Estimates, from a fitted model

Each compound, then its ML-estimated band gap E_g [eV]
MnSmCsS3: 2.29
Rb2HfCl6: 5.25
ZnLa6Ge2S14: 2.72
Mn2B5BrO9: 5.39
Ge2.4Si0.6Bi3O10.5: 3.87
Cd0.82Mg0.18Se: 2.12
Au3Nb2Rb3Br22: 1.57
Ag2CdSiS4: 2.72